Wherever a method is named below, the value is a machine-learned estimate of what it would give, not a calculation or measurement. Some random noise has been added.

System: a single Mg atom replacing Si at the buried interface of Co-covered Si(001) (remark: an idealized interface); functional: estimated r2SCAN; segregation energy (final minus initial energy as the dopant leaves the semiconductor interior for the best interface site): -3.3 eV.
Note that the estimated r2SCAN segregation energy (minimum dopant energy over interface sites minus its energy within the semiconductor) for Be substituting for Si at an interface site in the YZn (relaxed from COD 1541248)/Si(110) stack (remark: an idealized interface) is -2.7 eV.
Using estimated r2SCAN, we find that the segregation energy (final minus initial energy as the dopant leaves the semiconductor interior for the best interface site) for P substituting for Si at the boundary between SiGe(110) and a film of WSi2 (remark: an idealized interface) is about -0.9 eV.
The estimated r2SCAN data give the segregation energy (energy change on moving the dopant from inside the semiconductor to its most stable interface site) for an interstitial Ni atom at the buried interface of ZrC-covered Si(110) (remark: an idealized interface) as -1.88 eV.
The estimated r2SCAN number for the solute segregation energy (energy with the dopant at its preferred interface site less that with it in the semiconductor) of interstitial Cr located at the Si(001)/Cu boundary (remark: an idealized interface) is -1.2 eV.
The estimated r2SCAN functional places the minimum segregation energy (interface minus semiconductor interior, at the most favourable site) for an interstitial Pt atom sitting between the ZrGe2 film and the Ge(111) surface (remark: an idealized interface) at -2.74 eV.
If estimated r2SCAN is used for the Lu (hcp)/SiGe(110) interface with a single Ti interstitial (remark: an idealized interface), the resulting dopant segregation energy (best interface site relative to the semiconductor interior, negative if the interface is preferred) is -1.8 eV.
The estimated r2SCAN prediction for the interface segregation energy (referenced to the dopant inside the semiconductor, negative if the best interface site attracts it) of the Os/Ge(110) heterointerface hosting an extra F atom between lattice sites (remark: an idealized interface) is -0.69 eV.
In the estimated r2SCAN description of a single Mo interstitial sitting between the ZrNi3 (relaxed from COD 1523228) film and the Si(001) surface (remark: an idealized interface), the solute segregation energy (energy with the dopant at its preferred interface site less that with it in the semiconductor) is about -2.1 eV.
